Compound; Space group; Functional; Estimated band gap [eV]
ZnTlS3; R3, rhombohedral; ML-HSE06; 1.13